Estimates from a network trained on simulations

Nb4BAs3 (space group R3m) was studied in ML-r²SCAN, where its reflectivity (633 nm) equals 52 %. Co3PdAl4 (space group P4/mmm) was studied in ML-r²SCAN, where its reflectivity (633 nm) equals 46 %. Within ML-r²SCAN, Cu7Zn3 (space group C2/m) is found to have a reflectivity (633 nm) of 93 %. Within ML-r²SCAN, Sc4C2SbAs (space group P-6m2) is found to have a reflectivity (633 nm) of 49 %.